Estimates for ideal, clean interfaces

ML-r2SCAN+rVV10 run on cubic copper tantalum sulfide (100) covered by orthorhombic perovskite sodium magnesium fluoride (010) finished: work of separation W_sep = 0.64 J m⁻²
ML-r2SCAN+rVV10 run on orthorhombic distrontium silicide (100) covered by fcc actinium (111) (remark: this method failed a lab check: work of separation) finished: work of separation W_sep = 0.85 J m⁻²
ML-r2SCAN+rVV10 run on cubic strontium selenide (100) covered by hafnium oxide (001) (Pbca) finished: work of separation W_sep = 0.93 J m⁻²
ML-r2SCAN+rVV10 run on cubic gadolinium oxide (110) covered by tetragonal ditungsten boride (101) (remark: this method failed a lab check: work of separation) finished: work of separation W_sep = 2.75 J m⁻²
ML-r2SCAN+rVV10 run on monoclinic Ga4GeO8 (20-1) covered by monoclinic CaGa4O7 (20-1) finished: work of separation W_sep = 0.7 J m⁻²
ML-r2SCAN+rVV10 run on hexagonal niobium gallium carbide (0001) covered by hexagonal hafnium diboride (10-11) finished: work of separation W_sep = 4.71 J m⁻²
ML-r2SCAN+rVV10 run on cubic beryllium selenide (100) covered by C15 YRh2 (100) (remark: this method failed a lab check: work of separation) finished: work of separation W_sep = 2.46 J m⁻²
ML-r2SCAN+rVV10 run on cubic scandium fluoride (110) covered by cubic boron arsenide (110) finished: work of separation W_sep = 0.84 J m⁻²
ML-r2SCAN+rVV10 run on hexagonal aluminum nitride (0001)A covered by monoclinic lanthanum niobate (110) finished: work of separation W_sep = 1.89 J m⁻²
ML-r2SCAN+rVV10 run on layered lithium niobite (0001) covered by α2-Ti3Al (0001) (remark: this method failed a lab check: work of separation) finished: work of separation W_sep = 1.02 J m⁻²
ML-r2SCAN+rVV10 run on P-62m CaAgP(10-10) on I4/mmm Ba3In2O6(001) finished: work of separation W_sep = 1.16 J m⁻²
ML-r2SCAN+rVV10 run on cubic praseodymium hexaboride (111) covered by cubic YIr2 (111) finished: work of separation W_sep = 2.94 J m⁻²
ML-r2SCAN+rVV10 run on cubic HfW2 (111) covered by cubic iridium (100) finished: work of separation W_sep = 6.97 J m⁻²
ML-r2SCAN+rVV10 run on interface between calcium (001) and C49-type titanium disilicide (111) (remark: this method has passed no lab check, and failed one on pairs that react) finished: work of separation W_sep = 2.01 J m⁻²
ML-r2SCAN+rVV10 run on tetragonal tungsten disilicide (110) covered by cubic cobalt disilicide (111) finished: work of separation W_sep = 3.05 J m⁻²
ML-r2SCAN+rVV10 run on Pm-3m LaPd3(111) on P42/mnm TaO2(110) finished: work of separation W_sep = 1.78 J m⁻²
ML-r2SCAN+rVV10 run on P-3m1 Ba3MgNb2O9(0001) on P-3m1 Ba5Ta4O15(0001) finished: work of separation W_sep = 1.76 J m⁻²
ML-r2SCAN+rVV10 run on cubic MgAu (110) covered by orthorhombic cobalt monoboride (001) finished: work of separation W_sep = 2.66 J m⁻²
ML-r2SCAN+rVV10 run on interface between magnesium (0001) and polar orthorhombic hafnia-type zirconia (110) (remark: this method failed a lab check: a work of adhesion's change between two substrates) finished: work of separation W_sep = 1.12 J m⁻²
ML-r2SCAN+rVV10 run on fcc rhodium (111) covered by cubic LaPd3 (100) finished: work of separation W_sep = 3.64 J m⁻²
ML-r2SCAN+rVV10 run on Fd-3m YNi2(110) on I4/mmm TiAl3(101) finished: work of separation W_sep = 3.97 J m⁻²
ML-r2SCAN+rVV10 run on cubic cesium bromide (110) covered by cubic nickel monoaluminide (111) (remark: this method failed a lab check: work of separation) finished: work of separation W_sep = 0.55 J m⁻²
ML-r2SCAN+rVV10 run on cubic rubidium selenide (110) covered by hexagonal Zr5Si3 (10-10) (remark: this method failed a lab check: work of separation) finished: work of separation W_sep = 1.06 J m⁻²
ML-r2SCAN+rVV10 run on Fm-3m Ca(110) on Fm-3m Co2MnSi(110) finished: work of separation W_sep = 2.29 J m⁻²
ML-r2SCAN+rVV10 run on Im-3m Ta(111) on Pm-3m MgAg(110) finished: work of separation W_sep = 2.84 J m⁻²
ML-r2SCAN+rVV10 run on P4/mmm FePd(101) on P6/mmm HfB2(10-11) finished: work of separation W_sep = 4.09 J m⁻²
ML-r2SCAN+rVV10 run on tetragonal magnesium fluoride (100) covered by hexagonal tantalum diboride (0001) (remark: this method failed a lab check: work of separation) finished: work of separation W_sep = 0.65 J m⁻²
ML-r2SCAN+rVV10 run on cubic niobium monoxide (110) covered by orthorhombic copper germanium telluride (010) finished: work of separation W_sep = 2.1 J m⁻²
ML-r2SCAN+rVV10 run on cubic erbium antimonide (100) covered by fluorite-type PtIn2 (110) finished: work of separation W_sep = 1.26 J m⁻²
ML-r2SCAN+rVV10 run on vacancy-ordered double perovskite cesium zirconium chloride (110) covered by tetragonal barium triselenide (100) finished: work of separation W_sep = 0.2 J m⁻²
ML-r2SCAN+rVV10 run on P6/mmm NbAu2(11-20) on Fm-3m Li2S(110) (remark: this method failed a lab check: work of separation) finished: work of separation W_sep = 1.41 J m⁻²
ML-r2SCAN+rVV10 run on Ga(010) on B-ended ScB2(0001) (aluminium diboride structure) (remark: this method has passed no lab check, and failed one on pairs that react) finished: work of separation W_sep = 3.13 J m⁻²